ScPt3 (space group P4/mmm), (001)-oriented surface by ML-RPBE → adsorption energy of CO by RPBE -1.54 eV
LaRh3P (space group I4mm), (100)-oriented surface by ML-RPBE → adsorption energy of Cl by RPBE -1.75 eV
Ba6Ni25S27 (space group Pm-3m), (110)-oriented surface by an ML model of the study of adsorption in HSE06+D4 (starting from r²SCAN's structures) → adsorption energy of O by HSE06+D4 0.51 eV
Ho2TaSbO8 (space group I-4m2), (001)-oriented surface by an ML model of the study of adsorption in HSE06+D4 (starting from r²SCAN's structures) → adsorption energy of OH by HSE06+D4 1.77 eV
BaAgIn5 (space group P4/mmm), (001)-oriented surface by an ML model of the study of adsorption in HSE06 (starting from r²SCAN's structures) → adsorption energy of N by HSE06 1.05 eV
Sr4Si3 (space group I-43d), (100)-oriented surface by ML-r2SCAN → adsorption energy of CO by r2SCAN -1.46 eV
Sr7In (space group Cmcm), (170)-oriented surface by an ML model of the study of adsorption in HSE06+D4 (starting from r²SCAN's structures) → adsorption energy of F by HSE06+D4 -3.31 eV
Heusler Ni2ZnGe, (110)-oriented surface by ML-RPBE → adsorption energy of H by RPBE -0.23 eV
Nb4GaP (space group P4/mcc), (211)-oriented surface by ML-r2SCAN → adsorption energy of O by r2SCAN -2.83 eV
PtHfTe4 (space group Pmn2_1), (010)-oriented surface by ML-RPBE → adsorption energy of H by RPBE 0.73 eV
InSe (space group R-3m), (0001)-oriented surface by an ML model of the study of adsorption in HSE06 (starting from r²SCAN's structures) → adsorption energy of F by HSE06 1.78 eV
Ba2Mg2B5O5 (space group P6/m), (12-30)-oriented surface by ML-r2SCAN → adsorption energy of H by r2SCAN -0.79 eV
orthorhombic YCrO3, (121)-oriented surface by ML-RPBE → adsorption energy of OOH by RPBE 2.84 eV
ScMn6Ga2Ge4 (space group P6/mmm), (21-30)-oriented surface by ML-RPBE → adsorption energy of H by RPBE -0.43 eV
Sc8N7 (space group Fm-3m), (221) surface by an ML model of the study of adsorption in HSE06 (starting from r²SCAN's structures) → adsorption energy of H2O by HSE06 -1.24 eV
AgAu2Al3 (space group C2/m), (010)-oriented surface by ML-RPBE → adsorption energy of H by RPBE -0.04 eV
Y2Ag3BiS6 (space group P4mm), (111)-oriented surface by ML-r2SCAN → adsorption energy of OH by r2SCAN 0.10 eV
Rb3NaPb2F9 (space group P-3m1), (01-12)-oriented surface by ML-RPBE → adsorption energy of H by RPBE -0.67 eV
Sc4AlGa6Cu3O18 (space group P-1), (001) surface by ML-r2SCAN → adsorption energy of CO by r2SCAN -0.96 eV
CrCo4 (space group Im-3m), (110)-oriented surface by ML-RPBE → adsorption energy of OH by RPBE -0.63 eV
Hf4Zr3Re2 (space group P6_3/mmc), (10-10)-oriented surface by an ML model of the study of adsorption in HSE06+D4 (starting from r²SCAN+rVV10's structures) → adsorption energy of O by HSE06+D4 -3.64 eV
ScW3Sn4 (space group Pm-3m), (210)-oriented surface by ML-RPBE → adsorption energy of N by RPBE -1.05 eV
Rh4Ga13 (space group C2/m), (31-1) surface by an ML model of the study of adsorption in HSE06 (starting from r²SCAN+rVV10's structures) → adsorption energy of H by HSE06 -0.24 eV
Y10ZnGa9O30 (space group P-1), (001)-oriented surface by an ML model of the study of adsorption in HSE06+D4 (starting from r²SCAN's structures) → adsorption energy of F by HSE06+D4 0.57 eV